Approximate values: calculated results with some random noise added.

For the impurity segregation energy (interface minus bulk GaN) for Si in place of Al or Ga at the interface of Al0.25Ga0.75N on GaN(0001) (2.85×10¹⁴ per cm²), the approximate HSE value is 0.0 eV.
The approximate r²SCAN number for the unrelaxed work of adhesion of crystalline IrNb on amorphous ZrO2 (remark: a learned potential made the glass) is about 4.7 J m-2.
Note on a strontium vacancy defect in antiferrodistortive strontium titanium trioxide (remark: sensitive to the host's soft mode; the perfect host can distort, which the reference lacks): metastable charge-state transition level (-/2-) referenced to the VBM with approximate HSE is about 0.4 eV.
With approximate PBE0, the charge-state transition level (+/-) referenced to the VBM for F on O's site next to Sn on Hf's site in monoclinic HfO2 (P21/c) is 4.68 eV.
Density functional theory with approximate r²SCAN puts the lowest energy found relative to the nearest-neighbour configuration for defects 2.52 Å apart in charge state -2 for the boron–boron complex (B<sub>C</sub>–B<sub>C</sub>) in diamond (carbon) at -1.23 eV.
If you need the band offset VBM(β-Al<sub>1.25</sub>In<sub>0.5</sub>Ga<sub>0.25</sub>O<sub>3</sub>) − VBM(β-Al<sub>1.25</sub>Ga<sub>0.75</sub>O<sub>3</sub>) for the junction between β-Al<sub>1.25</sub>In<sub>0.5</sub>Ga<sub>0.25</sub>O<sub>3</sub> and β-(Al<sub>x</sub>Ga<sub>1−x</sub>)<sub>2</sub>O<sub>3</sub> (x = 0.625), strained to β-Ga<sub>2</sub>O<sub>3</sub> (010) (remark: this method failed a lab check: barrier for holes), approximate dielectric-dependent hybrid + SOC gives about -0.2 eV.
Q: What is the approximate HSE binding energy (Mg<sub>Al</sub><sup>+</sup> + v<sub>Al</sub><sup>+</sup> → (Mg<sub>Al</sub>–v<sub>Al</sub>)<sup>2+</sup>, positive = bound) for Mg on Al's site next to a vacancy of Al in θ-Al2O3 (C2/m) (remark: Mg_Al–v_Al(+2) can rearrange into a lower defect; the host may rearrange around Mg_Al–v_Al(+2); Mg_Al–v_Al can rearrange into a lower defect; the host may rearrange around v_Al(+1))? A: about 0.85 eV.
For the arsenic–beryllium complex (As<sub>Ga</sub>–Be<sub>Ga</sub>) in zinc-blende gallium monoarsenide (No. 216), the approximate HSE charge-state transition level (+/0) referenced to the VBM is about 0.66 eV.
For the migration barrier in all three dimensions of interstitial nitrogen (N<sub>i</sub>) diffusion in cubic Si (elemental silicon) (No. 227, diamond-cubic, singly negative), approximate HSE yields about 0.6 eV.
The approximate HSE value of the metastable charge-state transition level (3-/4-) referenced to the VBM for the phosphorus–phosphorus complex (P<sub>Si</sub>–P<sub>Si</sub>) in zircon (ZrSiO<sub>4</sub>) (remark: some electrons of P_Si–P_Si(-4) may be the host's own; P_Si–P_Si(-4) may not be converged) is 5.9 eV.
